Rough figures, taken from calculations and perturbed at random

Compound, Case, Method, Remark, "Binding energy Eb (Fermi level at the host's own trapped hole's level, positive = bound) [eV]"
baddeleyite-type HfO2, aluminum–copper defect pair (Al_Hf–Cu_i), approximate HSE06, the host may rearrange around Al_Hf(+1), 0.54